Estimated by a model fitted to DFT

Within ML-r2SCAN meta-GGA, vacancy-assisted diffusion of substitutional zirconium on nitrogen sites in WC-type TaN is found to have a migration barrier of 4.92 eV.
Re on B's site next to Ta on B's site in h-BN in P63/mmc was studied in estimated HSE06 hybrid DFT (remark: shallow levels aren't counted), where its transition level below conduction band (+4/+3) equals 4.8 eV.
Within ML-estimated HSE06 hybrid DFT, the complex formed by an interstitial nitrogen atom and a vacant oxygen site (N<sub>i</sub>–Va<sub>O</sub>) in monoclinic HfO<sub>2</sub> in P2<sub>1</sub>/c, no. 14 is found to have a binding energy (positive if they attract) (between neutral defects) of 3.41 eV.
Within estimated HSE06 hybrid DFT, the complex formed by silicon on the aluminum site and sodium on the lanthanum site (SiAl–NaLa) in rhombohedral LaAlO<sub>3</sub> is found to have a binding energy (positive if they attract) (Na_La(+1) + Si_Al(+1) → Na_La–Si_Al(+2)) of 0.03 eV.
The complex formed by an interstitial chlorine atom and aluminum on the indium site (Cl<sub>i</sub>–Al<sub>In</sub>) in bixbyite In<sub>2</sub>O<sub>3</sub> in Ia-3, no. 206 was studied in ML-estimated HSE06 hybrid DFT, where its binding energy (positive if they attract) (between neutral defects) equals 0.48 eV.
Within surrogate HSE06 hybrid DFT, the complex formed by yttrium on the zirconium site and sulfur on the oxygen site (YZr–SO) in monoclinic ZrO<sub>2</sub> is found to have a binding energy (positive if they attract) (Fermi level at mid-gap) of 0.16 eV.
The complex formed by niobium on the silicon site and magnesium on the silicon site (NbSi–MgSi) in β-Si<sub>3</sub>N<sub>4</sub> was studied in ML-HSE06 hybrid DFT (remark: shallow levels aren't counted), where its transition level above valence band (+1/0) equals 0.36 eV.
Within surrogate HSE06 hybrid DFT, As on Te's site next to interstitial C in zinc-blende CdTe in F-43m is found to have a binding energy (positive if they attract) (As_Te(-1) + C_i(+2) → As_Te–C_i(+1)) of 1.53 eV.
Within estimated HSE06 hybrid DFT, the complex formed by gallium on the phosphorus site and beryllium on the indium site (GaP–BeIn) in zinc-blende InP in F-43m, no. 216 (remark: shallow levels aren't counted) is found to have a transition level above valence band (-1/-2) of 1.29 eV.
Within surrogate HSE06 hybrid DFT, the complex formed by an interstitial carbon atom and arsenic on the silicon site (C<sub>i</sub>–As<sub>Si</sub>) in Si<sub>2</sub>N<sub>2</sub>O in Cmc2<sub>1</sub>, no. 36 is found to have a binding energy (positive if they attract) (Fermi level at mid-gap) of 1.1 eV.
The complex formed by an interstitial nickel atom and nitrogen on the oxygen site (Ni<sub>i</sub>–N<sub>O</sub>) in cubic Y<sub>2</sub>O<sub>3</sub> in Ia-3, no. 206 was studied in ML-HSE06 hybrid DFT, where its binding energy (positive if they attract) (N_O(-1) + Ni_i(0) → N_O–Ni_i(-1)) equals 0.45 eV.
The complex formed by an interstitial nitrogen atom and gallium on the fluorine site (N<sub>i</sub>–Ga<sub>F</sub>) in fluorite CaF<sub>2</sub> was studied in estimated HSE06 hybrid DFT, where its binding energy (positive if they attract) (between neutral defects) equals 2.46 eV.
The complex formed by substitutional strontium and substitutional bismuth (SrGe–BiGe) in Ge-I was studied in ML-estimated HSE06 hybrid DFT (remark: shallow levels aren't counted), where its transition level above valence band (0/-1) equals 0.29 eV.
Within ML-estimated r2SCAN meta-GGA, N migration by the interstitial mechanism in SnO2 in P42/mnm (rutile, charge -1) is found to have a migration barrier of 1.54 eV.
Within estimated HSE06 hybrid DFT, the complex formed by an interstitial copper atom and sodium on the germanium site (Cu<sub>i</sub>–Na<sub>Ge</sub>) in alpha-quartz GeO<sub>2</sub> in P3<sub>1</sub>21, no. 152 is found to have a binding energy (positive if they attract) (Na_Ge(-2) + Cu_i(+1) → Na_Ge–Cu_i(-1)) of 2.98 eV.
Within estimated HSE06 hybrid DFT, Al on C's site next to Sb on C's site in C in Fd-3m is found to have a binding energy (positive if they attract) (Al_C(-1) + Sb_C(+1) → Al_C–Sb_C(0)) of -0.34 eV.
Within ML-predicted HSE06 hybrid DFT, the complex formed by a vacant silicon site and chlorine on the silicon site (VSi–ClSi) in 4H-SiC in P6<sub>3</sub>mc, no. 186 (remark: shallow levels aren't counted) is found to have a transition level above valence band (-1/-2) of 2.57 eV.
Migration of the iodine interstitial in zinc-blende BAs (q = +1) was studied in ML-estimated r2SCAN meta-GGA, where its migration barrier equals 2 eV.
The complex formed by niobium on the gallium site and magnesium on the gallium site (NbGa–MgGa) in hexagonal GaN was studied in ML-predicted HSE06 hybrid DFT, where its binding energy (positive if they attract) (Mg_Ga(-1) + Nb_Ga(+1) → Mg_Ga–Nb_Ga(0)) equals 0.63 eV.
Within ML-predicted r2SCAN meta-GGA, vacancy-assisted diffusion of substitutional manganese on nitrogen sites in rock-salt ZrN is found to have a migration barrier of 3.68 eV.
Within surrogate HSE06 hybrid DFT, the complex formed by an interstitial chlorine atom and oxygen on the arsenic site (Cl<sub>i</sub>–O<sub>As</sub>) in zinc-blende GaAs is found to have a binding energy (positive if they attract) (between neutral defects) of 2.08 eV.
Migration of the germanium interstitial in bixbyite Sc<sub>2</sub>O<sub>3</sub> (q = +2) was studied in estimated HSE06 hybrid DFT, where its migration barrier equals 1.68 eV.
Within estimated HSE06 hybrid DFT, the complex formed by an interstitial iron atom and nickel on the zinc site (Fe<sub>i</sub>–Ni<sub>Zn</sub>) in wurtzite ZnO is found to have a binding energy (positive if they attract) (Fermi level at the conduction band's bottom) of 0.32 eV.
Fe on Al's site next to O on N's site in wurtzite AlN in P63mc was studied in estimated HSE06 hybrid DFT (remark: shallow levels aren't counted), where its transition level above valence band (+1/0) equals 2.34 eV.